amorphous Ge42B16Te24Se18 by ML-r2SCAN+rVV10 (remark: a learned potential made the glass) => Young's modulus 38.9 GPa
AuCu$_{3}$ on SiGe (001) by ML-DFT (r2SCAN) => interfacial energy γ 0.77 J/m²
Pd4Cu3Bi (Pmma) by ML-DFT (r2SCAN) => E$_{form}$ -0.14 eV/atom
copper phosphide Cu$_{3}$P$_{11}$ (Cm, monoclinic) by ML-hybrid DFT (HSE06) => predicted bandgap energy 1.36 eV
Li6MgO4 (P42/nmc) by ML-hybrid DFT (HSE06) => predicted bandgap energy 6.32 eV
TiNb3Se6 (P6322), Nb and Ti on each other's sites, charge: 0 by ML-DFT (r2SCAN) => formation energy of a pair of neighbouring anti-site defects 1.15 eV
amorphous As22Ga25Ge8Te39S6 by ML-r2SCAN+D3 (remark: a learned potential made the glass) => predicted gap without tail states 1.28 eV
BP (boron phosphide) (F$\bar{4}$3m, cubic), H$_{i}$ by ML-hybrid DFT (HSE06) (remark: further charges may be stable) => trap level E$_{t}$ − E$_{v}$ (1+/0) 1.15 eV
Nd$_{2}$Ni$_{2}$In intermetallic (P4/mbm, tetragonal) by ML-PBEsol + spin-orbit coupling => electron-phonon resistivity at 300 K 50 micro-ohm cm
radium titanium sulfide Ra$_{4}$TiS$_{6}$ (R$\bar{3}$c, rhombohedral), (11$\bar{2}$0) face by ML-DFT (r2SCAN) => VBM depth below vacuum 3.75 eV
GeSi$_{2}$ (I4/mmm, tetragonal) by ML-r2SCAN, quasi-harmonic to first order => direction-averaged linear expansion coefficient α$_{L}$(300 K) computed with the r2SCAN functional 4.4 10⁻⁶/K
cesium magnesium neptunium oxide CsMgNp$_{2}$O$_{7}$ (P4/mmm, tetragonal) by ML-DFT (r2SCAN) => E$_{form}$ -2.96 eV/atom